Surrogate-model predictions

ML-r2SCAN+rVV10 gives the ThNi₂(10-11)/V₂GaC(0001) interface a work of separation W_sep of 4 J/m^2.
ML-r2SCAN+rVV10 predicts that P63/mmc Ru(0001) on Pnnm OsAs2(010) (remark: this method failed a lab check: work of separation) has a work of separation W_sep of 3.2 J/m^2.
ML-r2SCAN+rVV10 gives the nickel diantimonide (010)/zinc pyrovanadate (021) interface (remark: this method failed a lab check: work of separation) a work of separation W_sep of 0.7 J/m^2.
ML-r2SCAN+rVV10 gives the NbPd₃(112)/rhombohedral gallium oxide (01-12) interface (remark: this method failed a lab check: work of separation) a work of separation W_sep of 2.5 J/m^2.
ML-r2SCAN+rVV10 predicts that the ditantalum silicide (112)/boron(10-11) interface (remark: this method failed a lab check: work of separation) has a work of separation W_sep of 4.8 J/m^2.
ML-r2SCAN+rVV10 gives the AlB2-type yttrium disilicide (11-20)/erbium(0001) interface a work of separation W_sep of 2.6 J/m^2.
ML-r2SCAN+rVV10 predicts that the CoSn(20-21)/SrCaSn(100) interface (remark: this method failed a lab check: work of separation) has a work of separation W_sep of 1.3 J/m^2.
ML-r2SCAN+rVV10 predicts that the Cu₂CdGeTe₄(001)/magnesium oxide (100) interface has a work of separation W_sep of 0.5 J/m^2.